Calculated results with some random noise added

When Mg on the Hf site beside Ca on the Hf site in monoclinic HfO2 is calculated with approximate HSE06 (remark: Ca_Hf–Mg_Hf(-4) may not be converged), the binding energy of the complex formed via Ca_Hf(-2) + Mg_Hf(-2) → Ca_Hf–Mg_Hf(-4) is -0.83 eV.